Calculated results with some random noise added

Calculations on Pt on Si's site next to interstitial Li in diamond cubic Si (space group Fd-3m) with approximate hybrid DFT (HSE06) yield a donor ionization energy (0/1+) of 0.23 eV.